Estimates, from a fitted model

For each compound: ML-estimated static dielectric constant; ML-estimated enthalpy of formation from the elements [eV/atom]; ML-estimated highest zone-centre phonon frequency [cm-1]; ML-estimated band gap E_g [eV]
Ti0.7Zr0.3SnO3 = 62, -2.60, 752, 2.1
TaHO3 = 48.2, -2.47, 1966, 4.1
Zn2C2N2O (#62) = 5.7, -0.34, 2167, 4.3
BaBrCl = 8.0, -2.83, 174, 6.9
DyLiS2 = 15.5, -2.10, 315, 3.4
Tb2CuSi4O12 = 7.6, -3.15, 1127, 3.7
Ba5Ta2Sb2O15 = 21.1, -2.93, 829, 4.1
Ba1.75Sr0.25DyNbLa0.018O6.04 = 40.5, -3.41, 810, 3.8
Li0.9Tl0.1SbO3 = 14.7, -1.87, 768, 3.9
K9Li2In3O28 = 7.9, -1.15, 935, 3.7
Fe6WO12 = 26.2, -1.79, 796, 2.0
TaTiFeO6 (#136) = 42.2, -2.77, 863, 2.2
TlCoF3 = 11.1, -2.13, 400, 4.0
Sc7Zn3HO14 = 13.8, -3.25, 1041, 5.0
Sr3TbNb3O12 = 34.7, -3.29, 852, 4.1
LaCoIn4O9 = 17.2, -2.13, 676, 2.3
CaNa2Zr4O12 = 22.8, -3.30, 753, 5.0
LiMgAsO4 (#63) = 7.9, -2.30, 915, 5.7
EuTiSbO6 = 22.4, -2.82, 797, 3.3
Sr0.02Ca2.98Ga4O9 = 10.0, -2.70, 765, 4.7
Sr0.04Zn0.96O = 8.8, -1.84, 568, 3.2
HfSiTe2S2 = 13.9, -0.92, 525, 1.3
Zr0.9Y0.1O1.943 = 30.6, -3.79, 742, 5.1
RbRhF4 = 6.1, -2.28, 550, 2.8